Predictions of a model fitted to DFT for possibly hypothetical materials

ML-r2SCAN+rVV10 gives Ba₁₀Zr₂Se₁₇ [C2/c] an estimated VBM–CBM gap of 1.24 eV.
ML-r2SCAN with HSE06's shift gives a-B₀.₃₅Te₀.₃₂Sb₀.₂S₀.₁₃ (remark: a learned potential made the glass; this method failed a lab check) an estimated E_Tauc of 1.01 eV.
ML-r²SCAN gives Hf₃Co₄Sn₃S₆ [P2₁2₁2] an electron band mass of 1.44 m_0.
ML-HSE06 + SOC predicts that Zn0.4375Mg0.5625S0.6875Te0.3125/Al0.1875Ga0.8125As on GaAs(110) (remark: this method failed a lab check) has a valence band offset of Zn₀.₄₃₇₅Mg₀.₅₆₂₅S₀.₆₈₇₅Te₀.₃₁₂₅ with respect to Al₀.₁₈₇₅Ga₀.₈₁₂₅As of -0.81 eV.